Approximate values: calculated results with some random noise added.

With approximate r2SCAN+rVV10 with HSE06 band edges, the ΔEv (CdPSe3 relative to SnS) for the 2D heterostructure SnS/CdPSe3 (remark: this method failed a lab check: barrier for holes) is -1.4 eV.
The approximate r2SCAN+rVV10 with HSE06 band edges result for the ΔEv (WTeSe relative to PtSeTe) of the 2D heterostructure PtSeTe/WTeSe (remark: this method failed a lab check: barrier for holes) is -0.27 eV.
For the ΔEv (PdSe2 relative to SiH) of SiH on PdSe2 (remark: this method failed a lab check: barrier for holes), approximate r2SCAN+rVV10 with HSE06 band edges yields about 0.05 eV.
For the 2D heterostructure LaOBr/SnS (remark: this method failed a lab check: barrier for holes), we find the approximate r2SCAN+rVV10 with HSE06 band edges ΔEv (SnS relative to LaOBr) to be 2.7 eV.
Question: For the 2D heterostructure MoSeTe/W0.5Mo0.5Te2 (remark: this method failed a lab check: barrier for holes), what is the ΔEv (Mo0.5W0.5Te2 relative to MoSeTe) in approximate r2SCAN+rVV10 with HSE06 band edges? Answer: -0.32 eV.
Approximate r2SCAN+rVV10 with HSE06 band edges | PbI2 on Sb2Te3 (remark: this method failed a lab check: barrier for holes) | ΔEv (Sb2Te3 relative to PbI2) | about 2.16 eV
The value we adopt for the approximate r2SCAN+rVV10 with HSE06 band edges ΔEv (WSeTe relative to MoSTe) of the 2D heterostructure MoSTe/WSeTe (remark: this method failed a lab check: barrier for holes) is -0.46 eV.
The ΔEv (PbI2 relative to HfSe3) that approximate r2SCAN+rVV10 with HSE06 band edges assigns to HfSe3 on PbI2 (remark: this method failed a lab check: barrier for holes) is -1.19 eV.
For the ΔEv (BiClTe relative to MoSe2) for the 2D heterostructure MoSe2/BiClTe (remark: this method failed a lab check: barrier for holes), the approximate r2SCAN+rVV10 with HSE06 band edges value is -0.9 eV.
The approximate r2SCAN+rVV10 with HSE06 band edges ΔEv (WS2 relative to LaOCl) for the 2D heterostructure LaOCl/WS2 (remark: this method failed a lab check: barrier for holes) is about 2.35 eV.
The ΔEv (HfSe2 relative to Mo0.5W0.5Se2) that approximate r2SCAN+rVV10 with HSE06 band edges assigns to the 2D heterostructure W0.5Mo0.5Se2/HfSe2 (remark: this method failed a lab check: barrier for holes) is -0.11 eV.
